Machine-learning estimates for real and hypothetical materials (not simulated directly).

We ran ML-r2SCAN meta-GGA on the (Sn_Ir + Ir_Sn) defect complex in Ir7Sn (Fm-3m, No. 225) (charge: 0) and found that its energy to exchange two nearby atoms is 1.3 eV.
We ran ML-r2SCAN meta-GGA on NiP on GaP(110) and found that its interface energy is 1.2 J/m².